## Er3Si5/c-BN (001) stack
ML-r2SCAN results
specific interfacial energy: 2.86 J/m2

## BaSi on β-Ga2O3(001)
ML-r2SCAN results
specific interfacial energy: -2.28 J/m2

## Hf5Ge3/CdTe (001) stack
ML-r2SCAN results
specific interfacial energy: 0.42 J/m2

## VSi2/diamond (110) stack
ML-r2SCAN results
specific interfacial energy: 4.06 J/m2

## BeAu/4H-SiC (000-1) stack
ML-r2SCAN results
specific interfacial energy: 1.55 J/m2

## TaAl3/α-Ga2O3 (0001) stack
ML-r2SCAN results
specific interfacial energy: -3.18 J/m2

## Mg5Ga2/Si (001) stack
ML-r2SCAN results
specific interfacial energy: 0.75 J/m2

## NiSi2/AlSb (001) stack
ML-r2SCAN results
specific interfacial energy: 0.82 J/m2

## TiCu2Al on Si(111), with segregated Li
ML-r2SCAN results
specific interfacial energy: 0.60 J/m2

## Au3Cu on SiGe(110)
ML-r2SCAN results
specific interfacial energy: 0.56 J/m2

## HfSi2/ZnO (10-10) stack
ML-r2SCAN results
specific interfacial energy: -1.88 J/m2

## ScPt/6H-SiC (0001) stack
ML-r2SCAN results
specific interfacial energy: 1.60 J/m2

## Nb3Sn/AlN (0001) stack
ML-r2SCAN results
specific interfacial energy: 2.16 J/m2

## ScPd/InAs (001) stack
ML-r2SCAN results
specific interfacial energy: -0.07 J/m2

## PtIn2/β-Ga2O3 (001) stack
ML-r2SCAN results
specific interfacial energy: 1.51 J/m2

## BeCu on Ge(110)
ML-r2SCAN results
specific interfacial energy: 1.20 J/m2

## V3B2/O-terminated diamond (001) stack
ML-r2SCAN results
specific interfacial energy: -3.39 J/m2

## Ni/AlP (110) stack
ML-r2SCAN results
specific interfacial energy: 0.49 J/m2

## Cu2Sb/Ga2AsP (001) stack
ML-r2SCAN results
specific interfacial energy: 0.70 J/m2

## La4Rh3/CdS (10-10) stack
ML-r2SCAN results
specific interfacial energy: -2.09 J/m2

## ZrGe/AlGaN2 (0001) stack
ML-r2SCAN results
specific interfacial energy: 1.04 J/m2

## Nb2AlC on diamond(001)
ML-r2SCAN results
specific interfacial energy: 2.85 J/m2

## TiAl/Ge (111) stack
ML-r2SCAN results
specific interfacial energy: 0.33 J/m2

## Hf2Si/InGaP2 (110) stack
ML-r2SCAN results
specific interfacial energy: 0.45 J/m2